Surrogate-model predictions

Calculations on Ge migration by the interstitial mechanism in AlAs (F-43m) (zinc-blende, charge 0) with estimated HSE06 yield a migration barrier of 1.01 eV.

Calculations on Ar interstitial migration in zircon-type hafnium(IV) silicate (I4$_{1}$/amd, no. 141) (charge state -2) with ML-estimated r2SCAN yield a migration barrier of 0.56 eV.

Calculations on a nearest-neighbor H$_\text{i}$–Ni$_\text{i}$ pair in wurtzite zinc monoxide (P6$_{3}$mc, no. 186) with surrogate HSE06 (remark: shallow levels aren't counted) yield a trap level E$_{t}$ − E$_{v}$ (2+/+) of 1.6 eV.

Calculations on a nearest-neighbor Sc$_\text{Si}$–O$_\text{i}$ pair in 4H-carborundum (P6$_{3}$mc, no. 186) with estimated HSE06 (remark: shallow levels aren't counted) yield a trap level E$_{t}$ − E$_{v}$ (0/-) of 1.07 eV.

With ML-HSE06, we obtain for a nearest-neighbor Na$_\text{Al}$–Zr$_\text{La}$ pair in rhombohedral lanthanum aluminum oxide a complex binding energy (Na$_\text{Al}$′′ + Zr$_\text{La}^{•}$ -> (Na$_\text{Al}$-Zr$_\text{La}$)′, positive = bound) of 0.74 eV.

With ML-predicted HSE06, we obtain for a nearest-neighbor As$_\text{Si}$–Zr$_\text{i}$ pair in zircon (ZrSiO$_{4}$) a complex binding energy (As$_\text{Si}$′ + Zr$_\text{i}^{••}$ -> (As$_\text{Si}$-Zr$_\text{i}$)$^{•}$, positive = bound) of 2.91 eV.

Calculations on Ba on Hf's site next to interstitial Ni in monoclinic HfO2 (P21/c) with ML-predicted HSE06 (remark: shallow levels aren't counted) yield a trap level E$_{t}$ − E$_{v}$ (0/-) of 2.8 eV.

Calculations on a nearest-neighbor P$_\text{Zr}$–V$_\text{Hf}$ pair in monoclinic ordered Hf$_{0.5}$Zr$_{0.5}$O$_{2}$ (Pc, no. 7) (alloy with ordered site occupancy) with ML-predicted HSE06 yield a complex binding energy (E$_{F}$ at the CBM, positive = bound) of -0.92 eV.

Calculations on Te migration by the vacancy mechanism in In2O3 (Ia-3) (bixbyite, on O's site, paired with a vacancy of O, charge +2) with ML-predicted r2SCAN yield a migration barrier of 2.67 eV.

With estimated HSE06, we obtain for Mg on Ce's site next to Si on Ce's site in ceria (CeO2) (Fm-3m) a complex binding energy (Mg$_\text{Ce}^{×}$ + Si$_\text{Ce}^{×}$ -> (Mg$_\text{Ce}$-Si$_\text{Ce}$)$^{×}$, positive = bound) of 0.79 eV.

Calculations on C on O's site next to interstitial Cl in rutile SnO2 (P42/mnm) with ML-HSE06 yield a complex binding energy (C$_\text{O}^{×}$ + Cl$_\text{i}^{•}$ -> (C$_\text{O}$-Cl$_\text{i}$)$^{•}$, positive = bound) of 1.71 eV.

With estimated r2SCAN, we obtain for the N–vacancy pair moving on the O sublattice in tetragonal zirconium oxide (P4$_{2}$/nmc, no. 137) (charge state +1) a migration barrier of 1.16 eV.

Calculations on a nearest-neighbor V$_\text{Si}$–N$_\text{i}$ pair in diamond cubic elemental silicon with estimated HSE06 yield a complex binding energy (V$_\text{Si}^{×}$ + N$_\text{i}^{×}$ -> (V$_\text{Si}$-N$_\text{i}$)$^{×}$, positive = bound) of 2.83 eV.

Calculations on the Mn–vacancy pair moving on the Si sublattice in orthorhombic nickel monosilicide (Pnma, no. 62) with ML-r2SCAN yield a migration barrier of 1.75 eV.

With estimated HSE06, we obtain for W on B's site next to Zn on B's site in zinc-blende BAs a complex binding energy (W$_\text{B}^{•••}$ + Zn$_\text{B}$′ -> (W$_\text{B}$-Zn$_\text{B}$)$^{••}$, positive = bound) of 1.2 eV.

Calculations on As on B's site next to Cl on N's site in h-BN (P63/mmc) with ML-HSE06 yield a complex binding energy (neutral defects, positive = bound) of 2.89 eV.

Calculations on a nearest-neighbor Ta$_\text{La}$–Zn$_\text{La}$ pair in hexagonal lanthanum(III) oxide (P$\bar{3}$m1, no. 164) with ML-predicted HSE06 (remark: shallow levels aren't counted) yield a trap level E$_{t}$ − E$_{v}$ (2+/+) of 0.66 eV.

With ML-estimated HSE06, we obtain for Zr on Si's site next to interstitial Fe in α-quartz SiO2 (P3221) a complex binding energy (E$_{F}$ at the CBM, positive = bound) of 0.61 eV.

With estimated r2SCAN, we obtain for Mo migration by the vacancy mechanism in CaF2 (Fm-3m) (fluorite-type, on Ca's site, paired with a vacancy of Ca, charge 0) a migration barrier of 2.79 eV.

With ML-estimated HSE06, we obtain for a nearest-neighbor B$_\text{Ge}$–K$_\text{i}$ pair in zinc blende Si$_{0.5}$Ge$_{0.5}$ (F$\bar{4}$3m, no. 216) (alloy with ordered site occupancy) a complex binding energy (B$_\text{Ge}$′ + K$_\text{i}^{•}$ -> (B$_\text{Ge}$-K$_\text{i}$)$^{×}$, positive = bound) of 0.32 eV.

With estimated HSE06, we obtain for a nearest-neighbor Sc$_\text{Cd}$–Cr$_\text{i}$ pair in zinc blende cadmium(II) telluride (F$\bar{4}$3m, no. 216) (remark: shallow levels aren't counted) a trap level E$_{t}$ − E$_{v}$ (3+/2+) of 0.04 eV.

With ML-estimated r2SCAN, we obtain for Pt migration by the vacancy mechanism in CoSi2 (Fm-3m) (fluorite-type, on Si's site, paired with a vacancy of Si) a migration barrier of 2.16 eV.

Calculations on N on Ge's site next to interstitial vanadium (V, which isn't a vacancy) in diamond-cubic Ge (Fd-3m) with ML-HSE06 (remark: shallow levels aren't counted) yield a trap level E$_{t}$ − E$_{v}$ (+/0) of 0.25 eV.

Calculations on a nearest-neighbor Ca$_\text{Ti}$–N$_\text{O}$ pair in anatase (titanium(IV) oxide) with ML-HSE06 (remark: shallow levels aren't counted) yield a trap level E$_{t}$ − E$_{v}$ (5+/3+) of 1.73 eV.

Calculations on a nearest-neighbor C$_\text{Ge}$–Zn$_\text{Ge}$ pair in argutite (germanium oxide) with ML-estimated HSE06 yield a complex binding energy (C$_\text{Ge}^{×}$ + Zn$_\text{Ge}$′ -> (C$_\text{Ge}$-Zn$_\text{Ge}$)′, positive = bound) of 0.88 eV.

With estimated HSE06, we obtain for Ge on Ti's site next to interstitial N in tetragonal SrTiO3 (I4/mcm) (remark: shallow levels aren't counted) a trap depth E$_{c}$ − E$_{t}$ (+/0) of 1.49 eV.

With estimated HSE06, we obtain for a nearest-neighbor Mg$_\text{Al}$–Mg$_\text{Al}$ pair in alpha-aluminium oxide (remark: shallow levels aren't counted) a trap depth E$_{c}$ − E$_{t}$ (0/-) of 7.21 eV.

Calculations on Pd interstitial migration in wurtzite aluminium nitride (P6$_{3}$mc, no. 186) (charge state +2) with ML-estimated HSE06 yield a migration barrier of 1.79 eV.

Calculations on Br interstitial migration in zinc blende ZnS (F$\bar{4}$3m, no. 216) (charge state -1) with surrogate r2SCAN yield a migration barrier of 0.66 eV.

Calculations on Be substituting for In next to a vanadium interstitial in CuAu-I ordered In$_{0.5}$Ga$_{0.5}$As (P$\bar{4}$m2, no. 115) (alloy with ordered site occupancy) with ML-HSE06 yield a complex binding energy (E$_{F}$ at midgap, positive = bound) of 0.98 eV.

Calculations on a nearest-neighbor W$_\text{Ga}$–F$_\text{i}$ pair in hexagonal gallium mononitride with ML-estimated HSE06 (remark: shallow levels aren't counted) yield a trap level E$_{t}$ − E$_{v}$ (+/0) of 2.34 eV.

Calculations on As on O's site next to Zr on Ga's site in β-Ga2O3 (C2/m) with ML-HSE06 yield a complex binding energy (As$_\text{O}^{×}$ + Zr$_\text{Ga}^{•}$ -> (As$_\text{O}$-Zr$_\text{Ga}$)$^{•}$, positive = bound) of -0.25 eV.